# Machine-learning estimates for possibly hypothetical materials

- non-crystalline Al₁₈.₆Ti₁₄.₆Si₃.₃O₆₃.₆: ML-HSE06 (remark: a learned potential made the glass) estimated gap with tail states 4.27 eV
- non-crystalline arsenic-selenium (48 at.% As and 52 at.% Se): ML-HSE06 (remark: a learned potential made the glass) estimated energy gap excluding band tails 2.11 eV
- amorphous Sb11Se89: ML-r2SCAN+D3 (remark: a learned potential made the glass) estimated energy gap excluding band tails 1.34 eV
- non-crystalline germanium-silicon-antimony-tellurium-sulfur (18 at.% Ge, 13 at.% Si, 10 at.% Sb, 40 at.% Te and 19 at.% S): ML-HSE06 (remark: a learned potential made the glass) estimated energy gap excluding band tails 1.69 eV